Output of a DFT surrogate for possibly hypothetical materials:

| compound | space group | theory | result |
|---|---|---|---|
| Sr4IrSn8 | Pmm2 | ML-r2SCAN | g(E_F) 0.511 per eV per atom |
| tetragonal LaOCl(001)/rhombohedral MgAl2Se4(0001) | - | ML-r2SCAN+rVV10 | interface dipole potential 0.08 eV |